Approximate values from a learned model for known or invented materials

Within ML-HSE06 + spin-orbit coupling, InP/Hg0.5Cd0.5S0.8125Te0.1875 on InP(001) (remark: this method failed a lab check) is found to have a valence band step from Hg$_{0.5}$Cd$_{0.5}$S$_{0.8125}$Te$_{0.1875}$ to InP of 0.01 eV.